Machine-learning estimates, not calculations

## diamond cubic Si in Fd-3m, Cr_i-N_i complex
ML-predicted HSE06 results
neutral binding energy: 2.17 eV